Predictions of a model fitted to DFT for possibly hypothetical materials

With ML-r2SCAN with HSE06 band edges, we obtain for the Hf$_3$Ge$_2$/O-terminated diamond(001) interface (remark: this method failed a lab check) an electron barrier of 2.99 eV.
With ML-r2SCAN with HSE06 band edges, we obtain for the ZrGe/6H-SiC(0001) interface (remark: this method failed a lab check) an electron barrier of 0.96 eV.
With ML-r2SCAN with HSE06 band edges, we obtain for TaCr2 on Si(111) (remark: this method failed a lab check) an electron barrier of 0.47 eV.
Calculations on MgAu on ZnO(0001) with ML-r2SCAN with HSE06 band edges (remark: this method failed a lab check) yield an electron barrier of -0.36 eV.
With ML-r2SCAN with HSE06 band edges, we obtain for the HfGe/SiGe(001) interface (remark: this method failed a lab check) an electron barrier of 0.58 eV.
Calculations on the TiGe$_2$/ZnO(000$\bar{1}$) interface with ML-r2SCAN with HSE06 band edges (remark: this method failed a lab check) yield an electron barrier of 0.36 eV.
Calculations on ScAl3 on AlGaN2(10-10) with ML-r2SCAN with HSE06 band edges (remark: this method failed a lab check) yield an electron barrier of 1.51 eV.
Calculations on the Sc/4H-SiC(0001) interface with ML-r2SCAN with HSE06 band edges (remark: this method failed a lab check) yield an electron barrier of 1.34 eV.
Calculations on YH2 on CdZnTe2(110) with ML-r2SCAN with HSE06 band edges (remark: this method failed a lab check) yield an electron barrier of 0.24 eV.
Calculations on PdH on InAs(001) with ML-r2SCAN with HSE06 band edges (remark: this method failed a lab check) yield an electron barrier of -0.37 eV.
Calculations on NiGe on diamond(110) with ML-r2SCAN with HSE06 band edges (remark: this method failed a lab check) yield an electron barrier of 4.31 eV.
With ML-r2SCAN with HSE06 band edges, we obtain for the Mo$_3$S$_4$/F-terminated diamond(110) interface (remark: this method failed a lab check) an electron barrier of 0.99 eV.
Calculations on Y5Sn3 on SiGe(110) with ML-r2SCAN with HSE06 band edges (remark: this method failed a lab check) yield an electron barrier of 0.55 eV.
Calculations on the Sc/ZnTe(110) interface with ML-r2SCAN with HSE06 band edges (remark: this method failed a lab check) yield an electron barrier of 0.66 eV.
Calculations on ZrNi on BeTe(110) with ML-r2SCAN with HSE06 band edges (remark: this method failed a lab check) yield an electron barrier of 1.40 eV.
With ML-r2SCAN with HSE06 band edges, we obtain for the MgRh/Ge(110) interface (remark: this method failed a lab check) an electron barrier of 0.63 eV.
With ML-r2SCAN with HSE06 band edges, we obtain for the YAg/c-BN(110) interface (remark: this method failed a lab check) an electron barrier of 2.76 eV.
Calculations on ScPt on AlN(0001) with ML-r2SCAN with HSE06 band edges (remark: this method failed a lab check) yield an electron barrier of 2.73 eV.
With ML-r2SCAN with HSE06 band edges, we obtain for the Sn$_4$As$_3$/GaN(000$\bar{1}$) interface (remark: this method failed a lab check) an electron barrier of 1.23 eV.
With ML-r2SCAN with HSE06 band edges, we obtain for the PdTe/InP(001) interface (remark: this method failed a lab check) an electron barrier of 0.53 eV.
Calculations on the Cd/c-BN(001) interface with ML-r2SCAN with HSE06 band edges (remark: this method failed a lab check) yield an electron barrier of 3.15 eV.
Calculations on Pd2B on GaAs(001) with ML-r2SCAN with HSE06 band edges (remark: this method failed a lab check) yield an electron barrier of 0.71 eV.
Calculations on the ErPt$_2$/InGaAs$_2$(110) interface with ML-r2SCAN with HSE06 band edges (remark: this method failed a lab check; 4f levels left out) yield an electron barrier of -0.11 eV.
With ML-r2SCAN with HSE06 band edges, we obtain for the ZrNi$_2$Ga/SiGe(110) interface (remark: this method failed a lab check) an electron barrier of 0.57 eV.